# Values estimated by a neural network (not simulated directly)

ML-r²SCAN predicts that HfVAs [Pnma] has an estimated Eg of 0.00 eV.